Surrogate-model predictions

Pt₆Si₅(001) on an IrGe₄(0001) substrate by ML-predicted r2SCAN+rVV10 => work of separation 2.63 J/m²
Nb₂AlC(0001) on an AuSn(101̄0) substrate by ML-predicted r2SCAN+rVV10 => work of separation 3.06 J/m²